Machine-learning estimates for materials that may not exist.

crystal; theory; remark; rigid work of separation [J/m2]
ZrO₂ covered by BeTa; ML-DFT-r2SCAN; a learned potential made the glass; 3.55
ZrO₂ covered by Nb₃Ni; ML-DFT-r2SCAN; a learned potential made the glass; 3.26
Sn3W on amorphous Al2O3; ML-DFT-r2SCAN; a learned potential made the glass; 0.40
HfO₂ covered by largely disordered PbZn, with 7 O/nm² at the interface; ML-DFT-r2SCAN; a learned potential made the glass; 3.08
Al₂O₃ covered by CrPd; ML-DFT-r2SCAN; a learned potential made the glass; 1.42
HfO₂ covered by crystalline Pd, with 2 O/nm² at the interface; ML-DFT-r2SCAN; a learned potential made the glass; 1.68
HfO₂ covered by Be₃Ru, with 4.5 O/nm² at the interface; ML-DFT-r2SCAN; a learned potential made the glass; 4.04
Al₂O₃ covered by largely disordered Cu₃Pt, with 4.5 O/nm² at the interface; ML-DFT-r2SCAN; a learned potential made the glass; 2.26
SiO₂ covered by Pt₃Al; ML-DFT-r2SCAN; a learned potential made the glass; 0.49
HfO₂ covered by crystalline Ta₃Ni, with 2 O/nm² at the interface; ML-DFT-r2SCAN; a learned potential made the glass; 3.49
crystalline Mn on amorphous Al2O3 with 4.5 O/nm² between them; ML-DFT-r2SCAN; a learned potential made the glass; 1.87
ZrO₂ covered by crystalline IrC; ML-DFT-r2SCAN; a learned potential made the glass; 1.97
crystalline W3ZrN4 on amorphous ZrO2 with 4.5 O/nm² between them; ML-DFT-r2SCAN; a learned potential made the glass; 4.67
HfSiO₄ covered by MoPt; ML-DFT-r2SCAN; a learned potential made the glass; 1.34
SiO₂ covered by crystalline Ta₃ZrN₄; ML-DFT-r2SCAN; a learned potential made the glass; 0.56
Al₂O₃ covered by crystalline RhNb, with 2 O/nm² at the interface; ML-DFT-r2SCAN; a learned potential made the glass; 2.90